{"compound": "intermetallic MgCuRh2La", "space_group": "Cm", "method": "ML-DFT (r2SCAN)", "Im ε_inter at ħω = 0.75 eV": 38}
{"compound": "Ba6Bi3Hf2ScSe16", "space_group": "P6_3/m", "method": "ML-r²SCAN with spin–orbit coupling", "electronic band gap at the r2SCAN+SOC level [eV]": 1.2}
{"compound": "Si2O3", "space_group": "R-3", "method": "ML-r²SCAN+rVV10", "phonon free energy Fph(200 K) [meV per atom]": 92}
{"compound": "intermetallic Gd2IrTc", "space_group": "P6_3/mmc", "method": "ML-DFT (r2SCAN)", "magnitude of the spin polarization at the Fermi level [%]": 23}